Please note that all values here are machine-learned estimates of the indicated method's results, not actual calculations or measurements. Some random noise has been added.

With exchange and correlation described by ML-estimated DFT (r2SCAN), the segregation energy (energy change on moving the dopant from inside the semiconductor to its most stable interface site) for one Fe atom in an interstitial position in the interfacial region of V₃Ge/Si(111) (remark: an idealized interface) is -2.77 eV.
Checked the ML-estimated hybrid DFT (HSE06) binding energy (neutral pair from neutral constituents, positive means attraction) for P replacing O complexed with the Ag interstitial (P_O–Ag_i) in Cu2O (Pn-3m) and got about 1.9 eV.
According to ML-estimated hybrid DFT (HSE06), the binding energy (positive if they attract) (between neutral defects) for a complex of a native O interstitial and a native O interstitial (O_i–O_i) in rutile (titanium(IV) oxide) equals 0.2 eV.
Q: What is the ML-estimated hybrid DFT (HSE06) total association energy (energy released when the vacancy and all dopants come together, all species neutral) for the dopant-decorated vacancy AsGaV in germanium? A: 1.6 eV.
